Neural-network predictions for possibly hypothetical materials (not first-principles results).

When the cubic BaTe(100)/rhombohedral KPrO₂(101̄4) interface is calculated with ML-r2SCAN+rVV10 with HSE06 band edges (remark: 4f levels left out), the hole barrier from BaTe into KPrO₂ is 1.4 eV. We ran ML-r2SCAN+rVV10 with HSE06 band edges on the rhombohedral Ba₂PCl(101̄4)/monoclinic ScAl₃N₄(010) [wurtzite (11-20)] interface and found that its hole barrier from Ba₂PCl into ScAl₃N₄ is 1.7 eV.